Estimates for ideal, clean interfaces

AlN(11-20)/BaBr2(001) junction by surrogate r²SCAN+rVV10 → work of separation 0.55 J/m²
LaCd(110)/LaMg(100) junction by surrogate r²SCAN+rVV10 → work of separation 1.5 J/m²
Cr2AlC(0001)/Nb3Te(111) junction by surrogate r²SCAN+rVV10 → work of separation 4.05 J/m²
Ac(110)/Cu(111) junction by surrogate r²SCAN+rVV10 → work of separation 2.19 J/m²